Estimates from a network trained on simulations (not simulated directly):

Task: estimate the ML-r2SCAN+rVV10 shifted to the HSE06 gap result for triclinic Cs3PS7Sn in P-1, No. 2.
Answer: refractive index at 589 nm 2.13

Task: estimate the ML-r2SCAN+rVV10 shifted to the HSE06 gap result for triclinic C17H21NO in P-1, No. 2.
Answer: refractive index at 589 nm 1.76

Q: What does ML-r2SCAN shifted to the HSE06 gap give for monoclinic La5NO2S4 in C2/m, No. 12?
A: The refractive index at 589 nm is 2.55.

Task: estimate the ML-r2SCAN+rVV10 shifted to the HSE06 gap result for monoclinic GeS4Se in P2_1/m, No. 11.
Answer: refractive index at 589 nm 3.03

Q: What does ML-r2SCAN shifted to the HSE06 gap give for monoclinic F8LiNaNi3 in C2/m, No. 12?
A: The refractive index at 589 nm is 1.49.

Task: estimate the ML-r2SCAN shifted to the HSE06 gap result for BaMnSb4O8 in Imm2.
Answer: refractive index at 589 nm 2.19

Task: estimate the ML-r2SCAN+rVV10 shifted to the HSE06 gap result for monoclinic B15H16OS2 in Cc, No. 9.
Answer: refractive index at 589 nm 1.84

Task: estimate the ML-r2SCAN+rVV10 shifted to the HSE06 gap result for NaAgSiS3 in C2221.
Answer: refractive index at 589 nm 2.29